Learned estimates of DFT results for known or invented materials

| Compound | Symmetry | Case | Functional | Remark | (+/0) charge transition level above the VBM [eV] |
|---|---|---|---|---|---|
| kesterite Ag2ZnSnTe4 | - | vanadium-on-Zn substitution | ML-DD-RSH-CAM | further charges may be stable | 0.36 |
| Ca2Mg2GeSi | No. 99 | Bi-on-Ge substitution (Bi_Ge) | ML-r2SCAN with HSE06 band edges | further charges may be stable | 0.46 |
| Zn3WN4 | Pmn21 | S on Zn's site | ML-HSE06 | further charges may be stable | 1.25 |
| aluminum nitride AlN | No. 186 | Ge-on-N substitution (Ge_N) | ML-r2SCAN with HSE06 band edges | further charges may be stable | 2.23 |
| Nd3SbS6 | No. 36 | Sb on the Nd site (Sb_Nd) | ML-r2SCAN+rVV10 with HSE06 band edges | further charges may be stable; 4f levels left out | 0.37 |
| PuMo2O8 | C2/m | interstitial O | ML-r2SCAN+rVV10 with HSE06 band edges | further charges may be stable | 1.42 |
| β-ZrNBr | - | S-on-N substitution (S_N) | ML-r2SCAN+rVV10 with HSE06 band edges | further charges may be stable | 2.32 |
| BS2 | No. 14 | F-on-S substitution (F_S) | ML-r2SCAN+rVV10 with HSE06 band edges | further charges may be stable | 0.73 |
| yttrium chromium oxide Y2CrO6 | No. 7 | interstitial Li (Li_i) | ML-HSE06 | further charges may be stable | 2.17 |
| Ga2GeTe | No. 122 | Zn-on-Ga substitution (Zn_Ga) | ML-r2SCAN+rVV10 with HSE06 band edges | further charges may be stable | 0.01 |
| lutetium tantalum oxide LuTaO4 | No. 15 | Os-on-Ta substitution (Os_Ta) | ML-HSE06 | further charges may be stable | 2.33 |
| bismuth zirconium oxide BiZr31O64 | No. 38 | Ru-on-Zr substitution (Ru_Zr) | ML-r2SCAN with HSE06 band edges | further charges may be stable | 0.91 |